Surrogate-model predictions

crystal	method	remark	result
SrGa4(112)/CdSiAs2(101)	ML-estimated r2SCAN+rVV10	this method failed a lab check: work of separation	separation work 0.92 J/m2
Rh2P(110)/Mg(0001)	ML-estimated r2SCAN+rVV10	-	separation work 2.7 J/m2
P-3m1 Ta2C(0001) on Pm-3m HfIr3(100)	ML-estimated r2SCAN+rVV10	-	separation work 7.22 J/m2
Fd-3m NdPt2(100) on Fd-3m ZrW2(100)	ML-estimated r2SCAN+rVV10	-	separation work 5.12 J/m2
P4/mmm CuAu(101) on Pm-3m SrHg(110)	ML-estimated r2SCAN+rVV10	-	separation work 2.07 J/m2
Nb(110)/Cr2AlC(10-10)	ML-estimated r2SCAN+rVV10	-	separation work 3.46 J/m2
ZrTe(10-10)/Sr3Ti2O7(001)	ML-estimated r2SCAN+rVV10	this method failed a lab check: work of separation	separation work 0.44 J/m2
AgLaOS(102)/CsCl(100)	ML-estimated r2SCAN+rVV10	-	separation work 0.5 J/m2
Nb(110)/V2C(110) interface	ML-estimated r2SCAN+rVV10	this method has passed no lab check, and failed one on pairs that react	ideal work of separation (W_sep) 4.46 J/m2
PdCoO2(0001)/NaBr(110)	ML-estimated r2SCAN+rVV10	this method failed a lab check: work of separation	separation work 1.1 J/m2
δ-NbN(100)/LuMg(100)	ML-estimated r2SCAN+rVV10	-	separation work 2.46 J/m2
I4/mcm Zr2Ni(211) on R-3m Ba2NF(10-14)	ML-estimated r2SCAN+rVV10	this method failed a lab check: work of separation	separation work 1.62 J/m2
bcc W(111)/HfTe5(010)	ML-estimated r2SCAN+rVV10	-	separation work 1.88 J/m2
Pt(100)/LaCu2(0001)	ML-estimated r2SCAN+rVV10	-	separation work 4.26 J/m2
CuZn(110)/SrMoO4(112) interface	ML-estimated r2SCAN+rVV10	this method failed a lab check: a work of adhesion's change between two substrates	ideal work of separation (W_sep) 0.62 J/m2
TiAl(101)/YCo5(10-10)	ML-estimated r2SCAN+rVV10	-	separation work 4.67 J/m2
R-3c Zr3O(0001) on P-3m1 MgO2H2(0001)	ML-estimated r2SCAN+rVV10	this method failed a lab check: work of separation	separation work 0.65 J/m2
TaB2(10-12)/MgSe2(110)	ML-estimated r2SCAN+rVV10	this method failed a lab check: work of separation	separation work 2.97 J/m2
NbSb2(10-1)/LaNi2(100)	ML-estimated r2SCAN+rVV10	-	separation work 2.29 J/m2
Cmcm NiB(110) on P4/mmm Ba2Nb5O9(001)	ML-estimated r2SCAN+rVV10	-	separation work 1.7 J/m2
I4/mcm Cr5B3(112) on P63/mmc Hf(10-10)	ML-estimated r2SCAN+rVV10	-	separation work 4.96 J/m2
ZrN(100)/RuO2(110)	ML-estimated r2SCAN+rVV10	-	separation work 3.81 J/m2
Nb2Se3(10-1)/Ti3AlN(110)	ML-estimated r2SCAN+rVV10	-	separation work 2.73 J/m2
ScSe(100)/SrSnO3(001)	ML-estimated r2SCAN+rVV10	this method failed a lab check: work of separation	separation work 2.44 J/m2